A fitted model's guesses for real and hypothetical materials (not first-principles results)

Formula & Symmetry & Theory & Result \\
\hline
orthorhombic Hf₉Na₃B₅ & Cmcm, no. 63 & ML-r2SCAN & interband ε2 at 0.75 eV 35.8 \\
orthorhombic Zn₅Co₄ & Immm, no. 71 & ML-r2SCAN & S-wave velocity VS 2.59 km/s \\